Estimates, from a fitted model

Columns: ML-estimated E_g [eV]; ML-estimated energy of formation [eV/atom]; ML-estimated thermal conductivity [W/(m K)]; ML-estimated shear modulus [GPa]; ML-estimated point of fusion [K]
BO3SbSr3: 2.58, -2.5, 2.27, 32.0, 1777
HfK4Se4: 2.80, -1.5, 0.91, 7.1, 1127
BaFe2O7Tb2: 2.08, -2.9, 3.56, 71, 1976
Cd2F7Rb3: 6.54, -2.7, 1.88, 19.9, 1098
O6PtTa0.05Y2Zn0.95: 2.55, -2.6, 2.74, 65, 1923
Zr0.9Ti0.1SiO4: 5.49, -3.5, 9.0, 101, 2097
Cs4SnF6: 5.43, -2.8, 0.485, 8.0, 814
InO8V2Yb: 3.35, -2.7, 3.54, 49.6, 1810